Read every value below as a machine-learned estimate of what the stated method would give, not as a calculation or measurement. Some random noise has been added.

The ML-HSE06 functional places the pair binding strength (energy by which the neutral pair lies below its separate neutral constituents) for a pair of adjacent defects in monoclinic ZrO2 comprising Nb occupying one Zr site and O at an interstitial site at 3.33 eV.
Checked the ML-HSE06 binding energy (separated minus paired, all defects neutral) for a pair of adjacent defects in quartz-type GeO2 comprising Pd at a site normally held by Ge and interstitial Cl and got 3.0 eV.
In the case of In on the Si sublattice at the interface of TiAl2 on Si(110) (remark: an idealized interface), the dopant segregation energy (best interface site relative to the semiconductor interior, negative if the interface is preferred) from ML-r2SCAN is -1.6 eV.
System: Sb occupying one Ge site at the plane of contact between Ti5Si3 (Mn5Si3 type) and Ge(001) (remark: an idealized interface); functional: ML-r2SCAN; segregation energy per dopant atom: about -1.6 eV.
Using ML-r2SCAN, we find that the interfacial segregation energy for an interface between Rh (fcc) and Ge(001) containing one Hf atom in an interstitial position (remark: an idealized interface) is -4.1 eV.
Note that the ML-HSE06 pair stabilization energy (energy saved by combining two neutral defects into a neutral complex) for Te at a site normally held by O directly beside La occupying one Ga site in β-Ga2O3 is -0.2 eV.
For the Cd-on-Ga substitution paired with the Ca-on-Ga substitution at nearest-neighbour distance in GaN, ML-HSE06 gives the pair stabilization energy (energy saved by combining two neutral defects into a neutral complex) as 0.7 eV.
